Q: What does ML-r²SCAN give for PrAgSe2 [I-42d, #122]?
A: The average linear thermal expansion coefficient at 300 K is 10.2 ppm/°C.

Q: What does ML-r²SCAN give for SnIn4O8 [C2/m, #12]?
A: The ε∞ (r2SCAN) is 3.98.

Q: What does ML-r²SCAN give for Gd2GeMoO8 [I-4]?
A: The mh is 5.2 m_e.

Q: What does ML-r²SCAN give for Sr2OClF [Cmme]?
A: The predicted band gap is 3.87 eV.

Task: estimate the ML-r²SCAN+rVV10 result for HgTlSe(001) [C2/m, #12].
Answer: γ_surf 0.25 J m⁻²

Q: What does ML-r²SCAN+rVV10 with HSE06 band edges give for CuAl (001) deposited on MgSc2S4 (100), lattice match 2 (remark: this method failed a lab check)?
A: The barrier height ΦBn is 0.34 eV.

Task: estimate the ML-r²SCAN+rVV10 result for Ga7Cr2Zn7Sc7S31 [I-4, #82].
Answer: formation energy per atom -1.26 eV per atom

Q: What does ML-r²SCAN+rVV10 give for SnSr2BaSe4 [P2/m, #10]?
A: The mh is 1.01 m_e.